Learned estimates of DFT results:

Calculations on monoclinic Sr2YMnO5 [C2/m, no. 12] with ML-GW (G0W0 from r2SCAN) yield a predicted band gap of 3.09 eV.
Calculations on amorphous Hf64La21Zr15 oxide with ML-r2SCAN+rVV10 (remark: a learned potential made the glass) yield a Young's modulus of 127 GPa.
With ML-r2SCAN, we obtain for amorphous Si0.39La0.34Ti0.27Ox (remark: a learned potential made the glass) a formation energy of -3.28 eV/atom.
Calculations on amorphous P2O5 on monolayer MoTe2 with ML-r2SCAN with hybrid band edges (remark: a learned potential made the glass; this method failed a lab check) yield an electron barrier of 1.96 eV.